Neural-network predictions:

Ca2NF (Fd-3m) was studied in ML-r2SCAN meta-GGA, where its vib. free energy (1000 K) equals -280 meV/atom.
Within ML-r2SCAN + SOC, monoclinic rubidium palladium rhodium oxide (Rb2PdRh2O6) (C2/m, no. 12) is found to have a valence-band spin-splitting coefficient α of 0.0000 eV Å.
monoclinic MgLaFeTaO6 (Pc, no. 7) was studied in ML-r2SCAN+U shifted to the HSE06 gap, where its long-wavelength refractive index equals 2.10.
rhombohedral gallium sulfide (Ga7S10) (R32, no. 155) was studied in ML-r2SCAN meta-GGA, where its n_max − n_min equals 0.041.